Machine-learning estimates, not calculations

{"compound": "PdAs2 (100)/InN (11-20)", "method": "estimated r2SCAN+rVV10", "remark": "this method failed a lab check: work of separation", "work of separation [J/m²]": 2.34}
{"compound": "CuAu3 (110)/BP (110)", "method": "estimated r2SCAN+rVV10", "remark": "this method failed a lab check: work of separation", "work of separation [J/m²]": 1.93}
{"compound": "Fm-3m Ba2MgWO6(111) on P63/mmc InGaO3(0001)", "method": "estimated r2SCAN+rVV10", "work of separation [J/m²]": 1.06}
{"compound": "Hf3AlN (021)/ScGe (111)", "method": "estimated r2SCAN+rVV10", "work of separation [J/m²]": 2.7}
{"compound": "P63/mmc Hf(0001) on Fm-3m HoTe(100)", "method": "estimated r2SCAN+rVV10", "work of separation [J/m²]": 1.99}
{"compound": "Fm-3m ScAs(100) on I4/mmm Cs2HgO2(101)", "method": "estimated r2SCAN+rVV10", "remark": "this method failed a lab check: work of separation", "work of separation [J/m²]": 0.29}
{"compound": "TaTe2 (20-1)/ZnSiO3 (110)", "method": "estimated r2SCAN+rVV10", "remark": "this method failed a lab check: work of separation", "work of separation [J/m²]": 0.35}
{"compound": "I4/mcm Co2B(101) on P63/mmc Ti(0001)", "method": "estimated r2SCAN+rVV10", "work of separation [J/m²]": 5.76}
{"compound": "MnIr (101)/AgI (100)", "method": "estimated r2SCAN+rVV10", "remark": "this method failed a lab check: work of separation", "work of separation [J/m²]": 1.24}
{"compound": "Ti (0001)/GaSb (111)B", "method": "estimated r2SCAN+rVV10", "remark": "this method failed a lab check: work of separation", "work of separation [J/m²]": 3.01}
{"compound": "NbP (001)/Ni5Ge3 (110)", "method": "estimated r2SCAN+rVV10", "work of separation [J/m²]": 4.03}
{"compound": "RuO2 (110)/PbTe (100)", "method": "estimated r2SCAN+rVV10", "remark": "this method failed a lab check: work of separation", "work of separation [J/m²]": 0.91}
{"compound": "Fm-3m PaN(111) on P63/mmc Tb(10-10)", "method": "estimated r2SCAN+rVV10", "work of separation [J/m²]": 3.09}
{"compound": "CoSn (10-10)/WB2 (0001)", "method": "estimated r2SCAN+rVV10", "work of separation [J/m²]": 4.39}
{"compound": "BaTe (100)/Zn3Mo2O9 (101)", "method": "estimated r2SCAN+rVV10", "work of separation [J/m²]": 0.64}
{"compound": "IrSi (010)/Ga (111)", "method": "estimated r2SCAN+rVV10", "work of separation [J/m²]": 2.56}
{"compound": "RuO2 (110)/Na2PtO2 (001)", "method": "estimated r2SCAN+rVV10", "remark": "this method failed a lab check: work of separation", "work of separation [J/m²]": 1.08}
{"compound": "P63/mmc Pt2B(0001) on Pm-3m Ni3Si(111)", "method": "estimated r2SCAN+rVV10", "work of separation [J/m²]": 3.71}
{"compound": "P63/mmc Al5C3N(0001) on Fm-3m LiF(100)", "method": "estimated r2SCAN+rVV10", "work of separation [J/m²]": 0.59}
{"compound": "Na (110)/Pr2O2Te (103)", "method": "estimated r2SCAN+rVV10", "remark": "this method failed a lab check: work of separation", "work of separation [J/m²]": 0.59}
{"compound": "AuSn (0001)/PtSe2 (0001)", "method": "estimated r2SCAN+rVV10", "work of separation [J/m²]": 0.77}
{"compound": "P42/mnm SnO2(110) on P42/mnm MgSb2O6(001)", "method": "estimated r2SCAN+rVV10", "work of separation [J/m²]": 1.71}
{"compound": "ScAl3 (110)/Ti2Se (010)", "method": "estimated r2SCAN+rVV10", "work of separation [J/m²]": 2.28}
{"compound": "RuO2 (100)/CuRhO2 (01-12)", "method": "estimated r2SCAN+rVV10", "remark": "this method failed a lab check: work of separation", "work of separation [J/m²]": 1.98}